rhombohedral SrSn2As2 (0001)/orthorhombic MgGeN2 (100) interface by ML-r2SCAN+rVV10 with HSE06 band edges (remark: this method failed a lab check) -> Schottky barrier height for electrons 1.84 eV
K2RuH6 (space group Aem2) by ML-r2SCAN+rVV10 -> effective hole mass 21.3 m₀